# ML estimates for known or invented materials

Formula & Symmetry & Method & Incompressibility K [GPa] \\
\hline
MnV4Ga & Cmmm & ML-r2SCAN meta-GGA & 122 \\
Lu5Ru2O12 & C2/m & ML-r2SCAN meta-GGA & 179 \\
MgGaFe4Ag & Imm2 & ML-r2SCAN meta-GGA & 109 \\
AlTi$_{2}$Se$_{4}$ & C2/m & ML-r²SCAN+rVV10 & 69 \\
TbCr$_{6}$Se$_{8}$ & R$\bar{3}$ & ML-r2SCAN meta-GGA & 57 \\
CaNi$_{2}$Al$_{8}$ & Pbam & ML-r2SCAN meta-GGA & 98 \\
Sr4SbAsO & I4mm & ML-r²SCAN+rVV10 & 47 \\
Rb$_{3}$Ba$_{4}$ZrUSe$_{10}$ & P3m1 & ML-r²SCAN+rVV10 & 32 \\
Nb4PtAl3 & Pmm2 & ML-r2SCAN meta-GGA & 173 \\
ScHfRhCu & F$\bar{4}$3m & ML-r2SCAN meta-GGA & 142 \\
Ra$_{3}$YIrO$_{6}$ & R$\bar{3}$c & ML-r2SCAN meta-GGA & 105 \\
TaTiIr2 & P4/mmm & ML-r2SCAN meta-GGA & 273 \\